Estimates, from a fitted model

# ML-estimated enthalpy of formation from the elements [eV per atom]; ML-estimated total thermal conductivity [W/(m K)]; ML-estimated θ_D [K]; ML-estimated bulk modulus [GPa]
Fe2SeO2: -1.1 4.20 332 90
Mo3 Se1: -0.13 10.4 332 190
Pt0.38Re0.62 (P6_3/mmc, No. 194): -0.18 41.8 411 350
ScO2: -3.3 11.3 685 200
F9 Nb1 S1: -2.4 0.97 191 10
B3 Ca5: -0.29 8.0 353 40
Ag7 Sb1 Se6: -0.17 0.229 147 43
F4 In1: -2.3 5.0 304 32